Compound	Theory	Remark	Formation energy [eV/atom]
amorphous germanium-silicon-selenium (8 at.% Ge, 9 at.% Si and 83 at.% Se)	ML-r²SCAN+D3	a learned potential made the glass	-0.11